Q: What does ML-r2SCAN meta-GGA give for Sr₄PdCu₃ (P1̄)?
A: The enthalpy of formation is -0.18 eV/atom.

Task: estimate the ML-r2SCAN meta-GGA result for ErZn2 (P6/mmm).
Answer: enthalpy of formation -0.44 eV/atom

Q: What does ML-r2SCAN meta-GGA give for Hf5Sc15Zn12Cd4Ni4 (Cm)?
A: The enthalpy of formation is -0.34 eV/atom.

Q: What does ML-r²SCAN+rVV10 give for Rb₂Hg₂PtBr₈ (C2/m)?
A: The enthalpy of formation is -0.96 eV/atom.

Task: estimate the ML-r2SCAN meta-GGA result for SrCa₄(PO₄)₃F (P6₃).
Answer: enthalpy of formation -3.24 eV/atom

Task: estimate the ML-r2SCAN meta-GGA result for BaMnFe₂Si₅Pd₄ (Pmma).
Answer: enthalpy of formation -0.49 eV/atom

Q: What does ML-r2SCAN meta-GGA give for La7Mg3Ag7Se8S9 (P63)?
A: The enthalpy of formation is -1.61 eV/atom.

Q: What does ML-r2SCAN meta-GGA give for Y₂PtIn (P4/mmm)?
A: The enthalpy of formation is -0.94 eV/atom.

Task: estimate the ML-HSE06 hybrid DFT result for K₄ReO₅ (I4).
Answer: enthalpy of formation -1.63 eV/atom

Q: What does ML-r²SCAN+rVV10 give for La₃Bi₂Ru₂O₁₁ (P1)?
A: The enthalpy of formation is -2.29 eV/atom.

Q: What does ML-r2SCAN meta-GGA give for CaZn₂Cu₉ (R3̄m)?
A: The enthalpy of formation is -0.05 eV/atom.

Q: What does ML-r²SCAN+U give for Mg₃₀NiCoO₃₂ (P4/mmm)?
A: The enthalpy of formation is -2.95 eV/atom.